Output of a DFT surrogate for known or invented materials:

Formula; Space group; Method; Result
Sm3AuO6; P-1; ML-r2SCAN meta-GGA; electronic permittivity 4.8
Ta2Ni3SnI2O13; Amm2; ML-r2SCAN+U and HSE06; electronic permittivity 4.5
Ag2Ho2Te3Se; No. 15; ML-HSE06 hybrid DFT; electronic permittivity 9
BeAsP; No. 33; ML-r2SCANh; electronic permittivity 9
GaInSe2; No. 156; ML-HSE06 hybrid DFT; electronic permittivity 7.2
IrAg2KCl6; No. 148; ML-HSE06 hybrid DFT; electronic permittivity 3.3
VSiO3; No. 63; ML-HSE06 hybrid DFT; electronic permittivity 3.6
Mg2Cs3H7; No. 11; ML-r2SCAN meta-GGA; electronic permittivity by r2SCAN 3.2